ML-r2SCAN with HSE06 band edges gives CuS deposited on AlAs(110) (remark: this method failed a lab check) an electron Schottky barrier of 1.03 eV.
ML-r2SCAN predicts that Nb4Rh5As5 (space group I-4) has an average electron effective mass of 0.64 m0.